Estimates for ideal, clean interfaces

Formula & Theory & Remark & Work per unit area to separate the interface into two free surfaces [J m⁻²] \\
\hline
film of monoclinic MoO2(010) on rhombohedral Ga2O3(0001) & estimated r2SCAN+rVV10 & this method failed a lab check: work of separation & 0.83 \\
P21/c LaTaO4(100) on R-3m KLaO2(10-14) & estimated r2SCAN+rVV10 & - & 1.11 \\